Estimated by a model fitted to DFT

| Crystal | Symmetry | System | Method | Remark | Result |
|---|---|---|---|---|---|
| rhombohedral LaAlO3 | - | C_La-V_La pair | ML-estimated HSE06 | - | neutral binding energy 4.69 eV |
| HfZrO4 | Pc | Be on the Hf sublattice adjacent to substitutional Li on the Hf site, an ordered alloy | surrogate HSE06 | - | binding energy (positive if they attract) (Be_Hf(-1) + Li_Hf(0) → Be_Hf–Li_Hf(-1)) 1.67 eV |
| polar orthorhombic HfO2 | - | diffusing As interstitials [0] | surrogate HSE06 | - | migration barrier 1.14 eV |
| zinc-blende GaAs | F-43m | extra, interstitial H atom beside a Cl_i interstitial | surrogate HSE06 | - | binding energy (positive if they attract) (Cl_i(-1) + H_i(+1) → Cl_i–H_i(0)) 1.12 eV |
| germanium | - | vacancy-assisted Te on Ge sites (with V_Ge) carrying total charge 0 | ML-HSE06 | - | migration enthalpy 1.11 eV |
| α-quartz SiO2 | - | complex of arsenic substituting for silicon and an extra, interstitial lithium atom | ML-predicted HSE06 | - | fixed-charge binding energy for As_Si(0) + Li_i(+1) → As_Si–Li_i(+1) 0.31 eV |
| w-AlN | - | Ba_Al-Fe_Al complex | ML-predicted HSE06 | shallow levels aren't counted | 0/-1 level, VBM-referenced 1.74 eV |
| sapphire (Al2O3) | - | Br_O-S_O pair | ML-predicted HSE06 | - | defect-pair binding energy for Br_O(+1) + S_O(0) → Br_O–S_O(+1) 0.42 eV |
| bulk 2H-WSe2 | - | Ag_W substitutional defect in the first coordination shell of the K interstitial | estimated HSE06 | shallow levels aren't counted | +1/0 ionization level above the VBM 0.12 eV |
| diamond cubic Si | - | first-neighbour pair formed by Bi substituting for Si and substitutional Ag on the Si site | estimated HSE06 | shallow levels aren't counted | energy of the 0/-1 transition above the valence band top 0.74 eV |
| monoclinic ZrO2 | - | Fe_int, q = +2 | estimated r2SCAN | - | kinetic barrier to long-range diffusion 3.1 eV |
| wurtzite BeO | - | Li_Be-Sb_Be complex | estimated HSE06 | shallow levels aren't counted | position of the 0/-2 level above the VBM 7.13 eV |
| zircon-type HfSiO4 | - | Be on Si's site next to Sc on Si's site | ML-estimated HSE06 | - | binding energy (positive if they attract) (between neutral defects) 1.31 eV |
| GaP | - | mobile interstitial Br in the +3 charge state, zinc-blende | ML-r2SCAN | - | migration barrier 1.84 eV |
| wurtzite GaN | - | C at a N site paired with a Hf atom occupying a Ga site | ML-HSE06 | - | pair binding energy (C_N(-1) + Hf_Ga(+1) → C_N–Hf_Ga(0)) 0.5 eV |
| cuprite Cu2O | - | C on O's site next to interstitial N | ML-estimated HSE06 | - | binding energy (positive if they attract) (C_O(0) + N_i(+1) → C_O–N_i(+1)) 2.52 eV |